Surrogate-model predictions

formula  method  separation work [J/m2]
P-62m Pd2Ge(11-21) on Pmmn Ag3Sn(021)  estimated r2SCAN+rVV10  2.05